# Predictions of a model fitted to DFT for possibly hypothetical materials (not first-principles results)

With ML-r²SCAN+rVV10 with HSE06 band edges, we obtain for Fm3̄m Pd(100) on an I4/mmm Sr₃Ti₂O₇(001) substrate (remark: this method failed a lab check) an Ec − EF at the interface of 1.02 eV. Calculations on Pm-3m YZn(100) on R-3 CaPdF6(01-12) with ML-r²SCAN+rVV10 with HSE06 band edges (remark: this method failed a lab check) yield an Ec − EF at the interface of 0.89 eV. With ML-r²SCAN+rVV10 with HSE06 band edges, we obtain for Fd3̄m MgCu₂(111) on a P3̄m1 HfSe₂(0001) substrate (remark: this method failed a lab check) an Ec − EF at the interface of 0.17 eV. Calculations on Cmcm TiSi2(010) on Fm-3m CaF2(110) with ML-r²SCAN+rVV10 with HSE06 band edges (remark: this method failed a lab check) yield an Ec − EF at the interface of 2.25 eV. Calculations on Im3̄m Ta(100) on a C2/m As₂Te₃(100) substrate with ML-r²SCAN+rVV10 with HSE06 band edges (remark: this method failed a lab check) yield an Ec − EF at the interface of 0.32 eV. With ML-r²SCAN+rVV10 with HSE06 band edges, we obtain for P63/mmc Ta2GaC(0001) on Pm-3m KTaO3(110) (remark: this method failed a lab check) an Ec − EF at the interface of -0.22 eV. With ML-r²SCAN+rVV10 with HSE06 band edges, we obtain for P4₂/mnm IrO₂(110) on a P3̄m1 ZrSe₂(0001) substrate, fit 2 (remark: this method failed a lab check) an Ec − EF at the interface of 0.53 eV. Calculations on Fm3̄m ScS(100) on a P3₁21 AlAsO₄(011̄2) substrate with ML-r²SCAN+rVV10 with HSE06 band edges (remark: this method failed a lab check) yield an Ec − EF at the interface of 1.20 eV. Calculations on P4/mmm FeNi(101) on a P6₃/mmc Zr₂N₂S(0001) substrate with ML-r²SCAN+rVV10 with HSE06 band edges (remark: this method failed a lab check) yield an Ec − EF at the interface of -0.07 eV. Calculations on Im3̄m W(110) on an I4̄2d CuAlS₂(110) substrate with ML-r²SCAN+rVV10 with HSE06 band edges (remark: this method failed a lab check) yield an Ec − EF at the interface of 1.15 eV. With ML-r²SCAN+rVV10 with HSE06 band edges, we obtain for Cmcm CrB(010) on an I4/mmm Ba₄Sb₂O(001) substrate (remark: this method failed a lab check) an Ec − EF at the interface of 0.02 eV. With ML-r²SCAN+rVV10 with HSE06 band edges, we obtain for P6₃/mcm Ti₅Si₃(101̄0) on a P4̄m2 HgCdTe₂(100) [zincblende (110)] substrate (remark: this method failed a lab check) an Ec − EF at the interface of -0.44 eV.